formula; method; mass density (ρ) [g cm⁻³]
non-crystalline Mg0.47Si0.4Ta0.13O1.595; an ML model of a learned potential; 3.58